{"formula": "Fe–Ta–P glass (72 at.% Fe, 12 at.% Ta and 16 at.% P)", "xc": "ML-DFT-r2SCAN", "remark": "a learned potential made the glass; the modulus is about 15% above a fully relaxed glass's", "E-modulus [GPa]": 152}
{"formula": "amorphous In64Ga22Ge14 oxide", "xc": "ML-r²SCAN+rVV10", "remark": "a learned potential made the glass", "E-modulus [GPa]": 105}
{"formula": "Si0.11C0.681N0.209:H glass (9 at.% H, 2.370 g/cc)", "xc": "ML-r²SCAN+rVV10", "remark": "a learned potential made the glass", "E-modulus [GPa]": 216}
{"formula": "Si-Zn-O-N glass (cation ratio Si:Zn = 66:34, N/(N+O) = 0.49)", "xc": "ML-r²SCAN+rVV10", "remark": "a learned potential made the glass", "E-modulus [GPa]": 134}
{"formula": "amorphous B19Ge42Te39", "xc": "ML-r²SCAN+rVV10", "remark": "a learned potential made the glass", "E-modulus [GPa]": 41.4}
{"formula": "amorphous Hf34Al31Si29La6 oxynitride with 51% N", "xc": "ML-r²SCAN+rVV10", "remark": "a learned potential made the glass", "E-modulus [GPa]": 157}
{"formula": "Zn0.73Sn0.15Ga0.12Ox glass", "xc": "ML-r²SCAN+rVV10", "remark": "a learned potential made the glass", "E-modulus [GPa]": 102}
{"formula": "amorphous Ta76Al13Nb11 oxide", "xc": "ML-r²SCAN+rVV10", "remark": "a learned potential made the glass", "E-modulus [GPa]": 89}
{"formula": "Co–K glass (89 at.% Co and 11 at.% K)", "xc": "ML-DFT-r2SCAN", "remark": "a learned potential made the glass; the modulus is about 15% above a fully relaxed glass's", "E-modulus [GPa]": 83}
{"formula": "amorphous Sn89Mo11 oxide", "xc": "ML-r²SCAN+rVV10", "remark": "a learned potential made the glass", "E-modulus [GPa]": 119}
{"formula": "Al0.66Mg0.24Zr0.1Ox glass", "xc": "ML-r²SCAN+rVV10", "remark": "a learned potential made the glass", "E-modulus [GPa]": 142}
{"formula": "amorphous Si46K31B23 oxide", "xc": "ML-r²SCAN+rVV10", "remark": "a learned potential made the glass", "E-modulus [GPa]": 32.0}